Q: What does ML-r²SCAN give for SrCaHf2O6 [Pmc21]?
A: The mdh* is 6.2 m₀.

Task: estimate the ML-r²SCAN result for cubic Pu(BH4)3 [#226].
Answer: mdh* 19.4 m₀

Task: estimate the ML-r²SCAN result for CsCuHfS3 [Cmcm].
Answer: mdh* 1.37 m₀

Task: estimate the ML-r2SCAN+rVV10 result for monoclinic Tl6Ir2PdBr18 [#4].
Answer: mdh* 5.1 m₀

Q: What does ML-r2SCAN+rVV10 give for Rb6HgSe4 [Cc]?
A: The mdh* is 7.1 m₀.

Q: What does ML-r2SCAN+rVV10 give for triclinic C28H12F4Sb4O2S2 [#2]?
A: The mdh* is 4.4 m₀.

Task: estimate the ML-r²SCAN result for monoclinic Ag3PbF7 [#8].
Answer: mdh* 15.4 m₀

Q: What does ML-r²SCAN give for rhombohedral Mg3Al3N5 [#160]?
A: The mdh* is 4.5 m₀.

Q: What does ML-r²SCAN give for monoclinic Li4InBiI2O12 [#14]?
A: The mdh* is 3.72 m₀.

Q: What does ML-r2SCAN+rVV10 give for orthorhombic Cs3PaSe4 [#65]?
A: The mdh* is 1.79 m₀.

Q: What does ML-r2SCAN+U give for monoclinic Ni3B2SO9 [#15]?
A: The mdh* is 8.3 m₀.

Task: estimate the ML-r2SCAN+rVV10 result for Cs2ScCl4F [P4/mmm].
Answer: mdh* 4.5 m₀